Ta5Mn2VFe2 (R3), neutral Fe vacancy, Fe-rich by ML-r2SCAN -> E$_{form}$ 2.29 eV
amorphous Ta62Al27Si11 oxide by ML-r2SCAN (remark: a learned potential made the glass) -> ε(0) 12.3
crystalline MoN/amorphous HfO$_{2}$, with 4.5 O/nm² at the interface by ML-r2SCAN (remark: a learned potential made the glass; this method failed a lab check) -> gate electrode EWF 5.09 eV
amorphous Ge45Sc43Al12 oxide by an ML model of a learned potential -> mass per unit volume 3.71 g/cc
Na$_{3}$CeSn$_{2}$S$_{6}$ (C2/m, monoclinic) by ML-r2SCAN+rVV10 -> predicted band gap 0.00 eV
FeSi$_{2}$(110) (Cmce) on CaMg$_{2}$As$_{2}$(0001) (P$\bar{3}$m1) by ML-r2SCAN+rVV10 (remark: this method failed a lab check) -> ideal work of separation 1.37 J m⁻²
NaGaCr$_{2}$O$_{4}$ (R3m, rhombohedral) by ML-HSE06 -> predicted band gap 2.17 eV
Ti$_{2}$NbN$_{2}$ (Imma, orthorhombic) by ML-r2SCAN -> predicted band gap 0.00 eV
TlNpO$_{4}$ (C2/c, monoclinic) by ML-r2SCAN -> valence-band hole effective mass 2.72 m0
ScHf$_{9}$N$_{9}$ (P$\bar{1}$, triclinic), ($\bar{1}$21) surface by ML-PBEsol -> E$_{surf}$ 1.78 J m⁻²
Cd$_{0.8125}$Zn$_{0.1875}$Se–CdS heterointerface on In$_{0.125}$Al$_{0.875}$As(110) by ML-HSE06 + spin-orbit coupling (remark: this method failed a lab check) -> ΔE$_{c}$ (CdS relative to Zn$_{0.1875}$Cd$_{0.8125}$Se) -0.05 eV
VSb$_{2}$ (I4/mmm, tetragonal) by ML-r2SCAN -> ΔH$_{f}$ -0.05 eV per atom